Machine-learning estimates, not calculations

{"compound": "cubic LaCd(100)/tetragonal MgAs4(101)", "method": "ML-predicted r²SCAN+rVV10", "remark": "this method failed a lab check: work of separation", "work of separation [J/m²]": 2.72}